{"formula": "Ag2Ni3Au8", "sg": "No. 166", "xc": "ML-r2SCAN+rVV10", "estimated band gap [eV]": 0.0}
{"formula": "R-3m RbHoS2(10-14) on P4/nmm LaCuOSe(100)", "xc": "ML-r2SCAN+rVV10 with HSE06 band edges", "remark": "4f levels left out", "valence offset (film less substrate) [eV]": -1.0}
{"formula": "Sr2SbOs3O12", "sg": "No. 143", "xc": "ML-DFT-r2SCAN", "hole mass [m_e]": 7}
{"formula": "TaW2Co2NiB3", "sg": "No. 160", "xc": "ML-DFT-r2SCAN", "formation energy [eV/atom]": -0.4}
{"formula": "SrPbS4(101) surface", "sg": "No. 125", "xc": "ML-r2SCAN+rVV10", "ionization energy [eV]": 4.6}
{"formula": "NaTa0.25Sb0.75O3/NaSbO3 heterostructure on SrTiO3(001)", "xc": "an ML model of a dielectric-dependent hybrid with spin–orbit coupling", "remark": "this method failed a lab check", "electron barrier from the first layer into the second [eV]": -1.2}
{"formula": "Sc4MgSe", "sg": "C2/c", "case": "Mg and Sc on each other's sites, charge: 0", "xc": "ML-DFT-r2SCAN", "energy to exchange two nearby atoms [eV]": 0.4}
{"formula": "Y2Pt4Cu3", "sg": "No. 64", "xc": "ML-DFT-r2SCAN", "shear modulus [GPa]": 51}
{"formula": "Np2Tl2Co2S3O3", "sg": "No. 63", "case": "Tl_Co", "xc": "ML-r2SCAN with HSE06 band edges", "remark": "further charges may be stable", "transition level above valence band (0/-1) [eV]": 0.7}
{"formula": "a-SiO2/a-HfO2 heterostructure with a ternary oxide interlayer of 75 cation% Sr and 25 cation% Be", "xc": "ML-DFT-r2SCAN", "remark": "a learned potential made the glass; this method failed a lab check; the HfO2 is largely crystalline", "threshold shift [V]": -0.96}
{"formula": "PbTiO3/La0.5Y0.5ScO3 heterostructure on SrTiO3(001)", "xc": "an ML model of a dielectric-dependent hybrid with spin–orbit coupling", "remark": "this method failed a lab check", "hole barrier from the first layer into the second [eV]": 1.1}
{"formula": "CsLiPbCl6", "sg": "No. 149", "xc": "ML-DFT-r2SCAN", "bulk modulus [GPa]": 12}
{"formula": "Sr2LaSc4Pt6", "sg": "No. 189", "xc": "ML-r2SCAN+rVV10", "estimated band gap [eV]": 0.0}
{"formula": "NaAg2Bi3Te6", "sg": "C2/m", "xc": "ML-r2SCAN+rVV10", "estimated band gap [eV]": 0.5}
{"formula": "largely disordered LuTi in contact with ZrO2, with 7 O/nm² at the interface", "xc": "ML-DFT-r2SCAN", "remark": "a learned potential made the glass; this method failed a lab check", "effective work function [eV]": 3.4}
{"formula": "Al0.8125Ga0.1875P/In0.3125Ga0.6875P heterostructure on In0.4375Ga0.5625As(001)", "xc": "ML-HSE06 with spin–orbit coupling", "remark": "this method failed a lab check", "electron barrier from the first layer into the second [eV]": 0.3}
{"formula": "a-Sb0.16Se0.12S0.72", "xc": "an ML model of a learned potential", "density [g/cm³]": 3.1}
{"formula": "Na2BaCuGaSi3", "sg": "No. 31", "case": "Vac_Cu (q = 0), Cu-rich growth conditions", "xc": "ML-DFT-r2SCAN", "formation energy [eV]": 1.1}
{"formula": "GaAs/GaAs0.625Sb0.375 heterostructure on In0.375Al0.625As(001)", "xc": "ML-HSE06 with spin–orbit coupling", "remark": "this method failed a lab check", "hole barrier from the first layer into the second [eV]": -0.2}
{"formula": "eta-diiron carbide(101) surface", "xc": "ML-DFT-r2SCAN", "adsorption energy of CO by r2SCAN [eV]": -1.7}
{"formula": "YAl5Cr5Re2", "sg": "No. 4", "xc": "ML-r2SCAN, from the Fermi surface", "mean plasma frequency [eV]": 1.3}
{"formula": "MoGeAs", "sg": "No. 8", "xc": "ML-DFT-r2SCAN", "estimated band gap [eV]": 0.0}
{"formula": "InCuFe2Se2S2", "sg": "No. 3", "xc": "ML-DFT-r2SCAN", "shear modulus [GPa]": 20}
{"formula": "Fe0.69W0.05Nb0.02P0.24 metallic glass", "xc": "ML-DFT-r2SCAN", "remark": "a learned potential made the glass", "formation energy [eV/atom]": -0.1}